tetragonal HgCd₈Be₇O₁₆ in I4̄, (103) surface plane, from the bulk band edges | ML-r2SCAN | E_vac − E_VBM 5.85 eV